Estimates, from a fitted model

Columns: ML-estimated elastic stiffness c_33 [GPa]; ML-estimated Debye temperature [K]
Sr₀.₂₂La₁.₇₈CuO₄ 252, 421
MoC 818, 756
KRhF4 80, 320
Ca₃GaBN₄ 150, 476
Mg2Sc 95, 392